Calculated results with some random noise added

approximate HSE gives a complex of the Li interstitial and a substitutional N impurity at the O site in monoclinic HfO2 an E_b (N_O (q = +1) + Li_i (q = +1) -> (N_O–Li_i) (q = +2), positive means attraction) of 0.08 eV.